the H impurity in Ru at T = 550 K was studied in ML-r²SCAN, where its free energy of segregation to grain boundaries equals -0.5 eV.
the Sn impurity in Cu at T = 400 K was studied in ML-r²SCAN, where its free energy of segregation to grain boundaries equals -0.6 eV.
Within ML-r²SCAN, the Sr impurity in Co at T = 750 K is found to have a free energy of segregation to grain boundaries of -2.0 eV.
Within ML-r²SCAN, Mn in Ir at 850 K is found to have a free energy of segregation to grain boundaries of -0.1 eV.
Within ML-r²SCAN, Rh in Pd at 600 K is found to have a free energy of segregation to grain boundaries of -0.1 eV.
the Co impurity in Ru at T = 400 K was studied in ML-r²SCAN, where its free energy of segregation to grain boundaries equals -0.3 eV.
the Sb impurity in Cu at T = 750 K was studied in ML-r²SCAN, where its free energy of segregation to grain boundaries equals -0.7 eV.
Within ML-r²SCAN, the Mg impurity in Ag at T = 900 K is found to have a free energy of segregation to grain boundaries of -0.1 eV.
Within ML-r²SCAN, Ti in Ni at 600 K is found to have a free energy of segregation to grain boundaries of -0.4 eV.
the Os impurity in Ni at T = 550 K was studied in ML-r²SCAN, where its free energy of segregation to grain boundaries equals -0.2 eV.
Within ML-r²SCAN, O in Cu at 600 K is found to have a free energy of segregation to grain boundaries of -0.8 eV.
Within ML-r²SCAN, the Ga impurity in Ru at T = 850 K is found to have a free energy of segregation to grain boundaries of -0.5 eV.
B in Al at 550 K was studied in ML-r²SCAN, where its free energy of segregation to grain boundaries equals -0.8 eV.
Within ML-r²SCAN, the Ba impurity in Cu at T = 850 K is found to have a free energy of segregation to grain boundaries of -2.3 eV.
the Hg impurity in Ni at T = 850 K was studied in ML-r²SCAN, where its free energy of segregation to grain boundaries equals -0.8 eV.
Within ML-r²SCAN, the I impurity in Au at T = 650 K is found to have a free energy of segregation to grain boundaries of -0.7 eV.
Within ML-r²SCAN, the Tl impurity in Mo at T = 600 K is found to have a free energy of segregation to grain boundaries of -1.4 eV.
Ca solute in hcp Co at 750 K was studied in ML-r²SCAN, where its free energy of segregation to grain boundaries equals -1.3 eV.
the C impurity in Ir at T = 500 K was studied in ML-r²SCAN, where its free energy of segregation to grain boundaries equals -1.2 eV.
Within ML-r²SCAN, the I impurity in Ag at T = 550 K is found to have a free energy of segregation to grain boundaries of -0.6 eV.
Within ML-r²SCAN, the Ta impurity in Ti at T = 900 K is found to have a free energy of segregation to grain boundaries of -0.2 eV.
the Zr impurity in Ag at T = 900 K was studied in ML-r²SCAN, where its free energy of segregation to grain boundaries equals -0.1 eV.
Within ML-r²SCAN, the Hf impurity in Ag at T = 750 K is found to have a free energy of segregation to grain boundaries of -0.1 eV.
Sr in Ni at 600 K was studied in ML-r²SCAN, where its free energy of segregation to grain boundaries equals -2.2 eV.
Te in Al at 550 K was studied in ML-r²SCAN, where its free energy of segregation to grain boundaries equals -1.1 eV.
Within ML-r²SCAN, the Os impurity in Ni at T = 500 K is found to have a free energy of segregation to grain boundaries of -0.2 eV.
I in Ir at 600 K was studied in ML-r²SCAN, where its free energy of segregation to grain boundaries equals -1.8 eV.
Within ML-r²SCAN, the P impurity in Mo at T = 450 K is found to have a free energy of segregation to grain boundaries of -1.8 eV.
Sr in Pt at 800 K was studied in ML-r²SCAN, where its free energy of segregation to grain boundaries equals -1.5 eV.
the Re impurity in Cu at T = 450 K was studied in ML-r²SCAN, where its free energy of segregation to grain boundaries equals -0.3 eV.
the Mn impurity in Al at T = 800 K was studied in ML-r²SCAN, where its free energy of segregation to grain boundaries equals -0.1 eV.
Within ML-r²SCAN, the Sb impurity in W at T = 550 K is found to have a free energy of segregation to grain boundaries of -1.8 eV.